Properties predicted by machine learning for materials that may not exist (not calculations)

| crystal | symmetry | functional | lowest plasmon [eV] |
|---|---|---|---|
| Zr<sub>5</sub>PdBi<sub>3</sub> | P6<sub>3</sub>/mcm, No. 193 | ML-DFT (r2SCAN) | 16.4 |
| Sc<sub>5</sub>CaCu<sub>4</sub> | P4/mmm, No. 123 | ML-DFT (r2SCAN) | 12.4 |
| SrPdMgAl | R3m, No. 160 | ML-DFT (r2SCAN) | 9.3 |
| La6AgPd2 | Immm | ML-DFT (r2SCAN) | 10.4 |